Estimated by a model fitted to DFT

## silicon, S_Si-Co_i pair
ML-HSE06 results
fixed-charge binding energy for S_Si(0) + Co_i(0) → S_Si–Co_i(0): 0.98 eV

## monoclinic Ga2O3, Lu occupying one Ga site next to C substituting for O
ML-predicted HSE06 results
binding energy (positive if they attract) (C_O(-1) + Lu_Ga(0) → C_O–Lu_Ga(-1)): -0.66 eV

## 3C-SiC, Cu_i defect directly beside the Cd-on-C substitution
ML-estimated HSE06 results
neutral complex dissociation energy: 2.3 eV

## h-BN in P63/mmc, Mg_B-V_B complex
surrogate HSE06 results
remark: shallow levels aren't counted
transition level above valence band (-2/-3): 4.8 eV

## rutile SnO2, I on O's site next to Sb on Sn's site
surrogate HSE06 results
energy gain upon I_O(+1) + Sb_Sn(+1) → I_O–Sb_Sn(+2): -0.51 eV

## Al2O3 in R-3c, Te substituting O and migrating via a O vacancy in charge state +2, corundum
ML-estimated r2SCAN results
rate-limiting migration barrier: 3.3 eV

## monoclinic HfO2 in P21/c, Te-on-O substitution in the first coordination shell of substitutional Li on the Hf site
ML-HSE06 results
binding energy (positive if they attract) (Li_Hf(-1) + Te_O(+4) → Li_Hf–Te_O(+3)): 6.11 eV

## cubic Sc2O3 in Ia-3, N on the O sublattice adjacent to C on the O sublattice
estimated HSE06 results
equilibrium binding energy at the conduction band's bottom: -0.42 eV